ML estimates for possibly hypothetical materials (not first-principles results):

We ran ML-hybrid DFT (HSE06) on amorphous Y47Si33Al20 oxynitride with 27% N (remark: a learned potential made the glass) and found that its predicted band gap (tail states included) is 4.28 eV. When amorphous Mg41Si40Al19 oxide is calculated with ML-hybrid DFT (HSE06) (remark: a learned potential made the glass), the predicted band gap (tail states included) is 5.33 eV. When non-crystalline Ga0.15Ge0.15As0.17S0.53 is calculated with ML-hybrid DFT (HSE06) (remark: a learned potential made the glass), the predicted band gap excluding tail states is 2.46 eV. We ran ML-hybrid DFT (HSE06) on non-crystalline SiTiBaOxNy (Si:Ti:Ba = 47:42:11, O:N = 66:34) (remark: a learned potential made the glass) and found that its predicted band gap (tail states included) is 3.14 eV. We ran ML-DFT (r2SCAN) on amorphous Si61Al32Ta7 oxide (remark: a learned potential made the glass) and found that its predicted band gap (tail states included) is 4.22 eV. When amorphous As21Ge13Se66 is calculated with ML-hybrid DFT (HSE06) (remark: a learned potential made the glass), the predicted band gap excluding tail states is 2.34 eV. When amorphous Al60Sr33Si7 oxide is calculated with ML-hybrid DFT (HSE06) (remark: a learned potential made the glass), the predicted band gap (tail states included) is 4.96 eV. When amorphous Sr45Si35Mg20 oxide is calculated with ML-hybrid DFT (HSE06) (remark: a learned potential made the glass), the predicted band gap (tail states included) is 5.09 eV. We ran ML-hybrid DFT (HSE06) on non-crystalline Si0.46La0.44Al0.1O1.73 (remark: a learned potential made the glass) and found that its predicted band gap (tail states included) is 5.71 eV. We ran ML-hybrid DFT (HSE06) on non-crystalline AlSiOxNy (Al:Si = 68:32, O:N = 72:28) (remark: a learned potential made the glass) and found that its predicted band gap (tail states included) is 4.30 eV. When non-crystalline Sc0.38Y0.35Si0.27O1.635 is calculated with ML-hybrid DFT (HSE06) (remark: a learned potential made the glass), the predicted band gap (tail states included) is 5.43 eV. When non-crystalline YSiAlOxNy (Y:Si:Al = 63:31:6, O:N = 80:20) is calculated with ML-hybrid DFT (HSE06) (remark: a learned potential made the glass), the predicted band gap (tail states included) is 4.32 eV. When amorphous Ta41Te33La26 oxynitride with 39% N is calculated with ML-hybrid DFT (HSE06) (remark: a learned potential made the glass), the predicted band gap (tail states included) is 3.06 eV. We ran ML-DFT (r2SCAN) on non-crystalline Al0.4Ca0.33Mg0.18Si0.09O1.29 (remark: a learned potential made the glass) and found that its predicted band gap (tail states included) is 3.90 eV. When non-crystalline Ti0.46Te0.36Al0.09Ta0.09O2 is calculated with ML-DFT (r2SCAN) (remark: a learned potential made the glass), the predicted band gap (tail states included) is 2.59 eV. When non-crystalline Y0.55La0.39Ti0.06O1.53 is calculated with ML-DFT (r2SCAN) (remark: a learned potential made the glass), the predicted band gap (tail states included) is 3.71 eV. We ran ML-DFT (r2SCAN) on non-crystalline La0.71Si0.22Ti0.07O1.645 (remark: a learned potential made the glass) and found that its predicted band gap (tail states included) is 3.92 eV. We ran ML-hybrid DFT (HSE06) on non-crystalline Y0.29Si0.29Ta0.24Al0.18O1.885 (remark: a learned potential made the glass) and found that its predicted band gap (tail states included) is 5.21 eV. When non-crystalline Si0.53Mg0.31Al0.16O1.61 is calculated with ML-hybrid DFT (HSE06) (remark: a learned potential made the glass), the predicted band gap (tail states included) is 5.47 eV. When non-crystalline As0.41Se0.59 is calculated with ML-r2SCAN+D3 (remark: a learned potential made the glass), the predicted band gap excluding tail states is 1.69 eV. When non-crystalline SiLaAlOxNy (Si:La:Al = 90:7:3, O:N = 69:31) is calculated with ML-hybrid DFT (HSE06) (remark: a learned potential made the glass), the predicted band gap (tail states included) is 4.53 eV. We ran ML-hybrid DFT (HSE06) on non-crystalline Ga0.21Ge0.22Si0.28S0.29 (remark: a learned potential made the glass) and found that its predicted band gap excluding tail states is 1.98 eV. We ran ML-hybrid DFT (HSE06) on non-crystalline Si0.68Y0.32O1.84 (remark: a learned potential made the glass) and found that its predicted band gap (tail states included) is 5.83 eV. We ran ML-DFT (r2SCAN) on amorphous S48Al35Ti17 oxynitride with 37% N (remark: a learned potential made the glass) and found that its predicted band gap (tail states included) is 1.85 eV. We ran ML-hybrid DFT (HSE06) on non-crystalline Ga0.31Sb0.34Te0.22Se0.13 (remark: a learned potential made the glass) and found that its predicted band gap excluding tail states is 1.55 eV. When amorphous La59Si41 oxide is calculated with ML-DFT (r2SCAN) (remark: a learned potential made the glass), the predicted band gap (tail states included) is 4.44 eV. When non-crystalline SiMgScOxNy (Si:Mg:Sc = 46:35:19, O:N = 83:17) is calculated with ML-DFT (r2SCAN) (remark: a learned potential made the glass), the predicted band gap (tail states included) is 3.44 eV. We ran ML-hybrid DFT (HSE06) on non-crystalline Al0.58Mg0.21Ta0.12Si0.09O1.56 (remark: a learned potential made the glass) and found that its predicted band gap (tail states included) is 5.21 eV. When amorphous As53Si9Te38 is calculated with ML-r2SCAN+D3 (remark: a learned potential made the glass), the predicted band gap excluding tail states is 1.16 eV. We ran ML-hybrid DFT (HSE06) on amorphous Ge11Si9Te70Se10 (remark: a learned potential made the glass) and found that its predicted band gap excluding tail states is 1.43 eV. We ran ML-hybrid DFT (HSE06) on amorphous S74La26 oxide (remark: a learned potential made the glass) and found that its predicted band gap (tail states included) is 5.53 eV. When non-crystalline Si0.82Y0.08Sr0.06Al0.04O1.88 is calculated with ML-DFT (r2SCAN) (remark: a learned potential made the glass), the predicted band gap (tail states included) is 4.71 eV.